{"compound": "SrSbS₃", "space_group": "R3̄, No. 148", "system": "at T = 300 K", "method": "ML-r²SCAN+rVV10", "frequency below which heat is carried (90%) [cm-1]": 120}
{"compound": "ScK₂Si₄O₁₀Cl", "space_group": "P1, No. 1", "system": "at T = 300 K", "method": "ML-r²SCAN", "frequency below which heat is carried (90%) [cm-1]": 492}